{"compound": "Fe2Pd8Te", "space_group": "C2/m, monoclinic", "method": "ML-r2SCAN", "bare plasma frequency ωpl [eV]": 3.5}
{"compound": "Rh5Pt4Ga4", "space_group": "I4/m, tetragonal", "method": "ML-r2SCAN", "bare plasma frequency ωpl [eV]": 3.0}
{"compound": "V3FeRh2", "space_group": "Cmmm, orthorhombic", "method": "ML-r2SCAN", "bare plasma frequency ωpl [eV]": 3.6}
{"compound": "CaAu2Zn2Ga2", "space_group": "R-3m, rhombohedral", "method": "ML-r2SCAN", "bare plasma frequency ωpl [eV]": 6.2}
{"compound": "La2Ir3Mg5", "space_group": "Ibam, orthorhombic", "method": "ML-r2SCAN", "bare plasma frequency ωpl [eV]": 2.5}
{"compound": "Sc6NiSn2", "space_group": "C222, orthorhombic", "method": "ML-r2SCAN", "bare plasma frequency ωpl [eV]": 1.9}
{"compound": "InRuO3", "space_group": "R32, rhombohedral", "method": "ML-r2SCAN", "bare plasma frequency ωpl [eV]": 0.7}
{"compound": "GaZr4Nb2In4", "space_group": "P4bm, tetragonal", "method": "ML-r2SCAN", "bare plasma frequency ωpl [eV]": 3.1}
{"compound": "Ti3V4Ni9Pt5", "space_group": "P-42m, tetragonal", "method": "ML-r2SCAN", "bare plasma frequency ωpl [eV]": 2.4}
{"compound": "Yb6Zn3NiPt7", "space_group": "Imm2", "method": "ML-r2SCAN", "bare plasma frequency ωpl [eV]": 2.2}
{"compound": "La3SeS2", "space_group": "Immm", "method": "ML-r2SCAN", "bare plasma frequency ωpl [eV]": 5.0}
{"compound": "Ru4AsP", "space_group": "P4/mmm, tetragonal", "method": "ML-r2SCAN", "bare plasma frequency ωpl [eV]": 6.5}
{"compound": "Ca3Tb3ScS8", "space_group": "R-3m, rhombohedral", "method": "ML-r2SCAN", "bare plasma frequency ωpl [eV]": 3.4}
{"compound": "Hf2NbSe6", "space_group": "Pm, monoclinic", "method": "ML-r²SCAN+rVV10", "bare plasma frequency ωpl [eV]": 1.8}
{"compound": "Cu6Ge", "space_group": "R-3m, rhombohedral", "method": "ML-r2SCAN", "bare plasma frequency ωpl [eV]": 7.4}
{"compound": "Nb4Mo", "space_group": "I4/m, tetragonal", "method": "ML-r2SCAN", "bare plasma frequency ωpl [eV]": 7.0}
{"compound": "Ta2SiAs3", "space_group": "P-4m2, tetragonal", "method": "ML-r2SCAN", "bare plasma frequency ωpl [eV]": 3.4}
{"compound": "Ca2La2CrGe", "space_group": "C2/m, monoclinic", "method": "ML-r2SCAN", "bare plasma frequency ωpl [eV]": 1.5}
{"compound": "Os2PoTe3", "space_group": "R-3, rhombohedral", "method": "ML-r2SCAN", "plasma energy ħω_p (r2SCAN) [eV]": 1.6}
{"compound": "Sr3Rh3Ga8", "space_group": "Immm, orthorhombic", "method": "ML-r2SCAN", "bare plasma frequency ωpl [eV]": 3.2}
{"compound": "Tl5PbSi3", "space_group": "R3m", "method": "ML-r2SCAN", "bare plasma frequency ωpl [eV]": 3.4}
{"compound": "Si2GeP", "space_group": "R-3m", "method": "ML-r2SCAN", "bare plasma frequency ωpl [eV]": 3.0}
{"compound": "Mg8C4Sn", "space_group": "R-3m, rhombohedral", "method": "ML-r2SCAN", "bare plasma frequency ωpl [eV]": 3.2}
{"compound": "Pt9Ga2Sn", "space_group": "P4/mmm, tetragonal", "method": "ML-r2SCAN", "bare plasma frequency ωpl [eV]": 2.9}